CdCa3Se4 in #123; ML-DFT-r2SCAN; single-crystal elastic constant C33: 109 GPa
LuCr2Si2 in #139; ML-DFT-r2SCAN; single-crystal elastic constant C33: 223 GPa